Estimates for ideal, clean interfaces

TbHg(110)/ZrW2(111) interface by ML-predicted r2SCAN+rVV10 → work of separation 3.43 J/m²
Ti(0001)/CaCO3(10−14) (calcite type) interface by ML-predicted r2SCAN+rVV10 (remark: this method failed a lab check: a work of adhesion's change between two substrates) → work of separation 1.15 J/m²
P-4m2 InGaP2(100) [zincblende (110)] on Pnma LaGaO3(100) by ML-predicted r2SCAN+rVV10 → work of separation 1.43 J/m²
Ta(111)/CaMg2Bi2(0001) interface by ML-predicted r2SCAN+rVV10 (remark: this method failed a lab check: work of separation) → work of separation 2.59 J/m²
TiAlN2(001) [rock salt (100)]/TaB(001) interface by ML-predicted r2SCAN+rVV10 → work of separation 3.82 J/m²
FeCo(110)/LaMg3(100) interface by ML-predicted r2SCAN+rVV10 → work of separation 2.78 J/m²
Ag2BaSnSe4(001)/BaTiF6(01-12) interface by ML-predicted r2SCAN+rVV10 → work of separation 0.54 J/m²
VTc(100)/HfC(100) interface by ML-predicted r2SCAN+rVV10 → work of separation 3.95 J/m²